Estimates, from a fitted model

For each compound: ML-estimated Debye temperature [K]; ML-estimated coefficient of linear thermal expansion [10⁻⁶/K]
strontium gallium arsenide SrGaAs: 264 15.6
AlTlS2 (I-42d): 195 12.1
Sm-Sc-Nb compound SmScNb: 214 9.6
tungsten neodymium silicide WNdSi2: 346 9.3
Re-Mo compound Re0.75Mo0.25: 348 6.9
Pt-Ta compound Pt0.9Ta0.1: 249 8.9
Cd1 Sb2 Si1: 223 6.0
Cd2As0.9Ge0.1: 185 17.4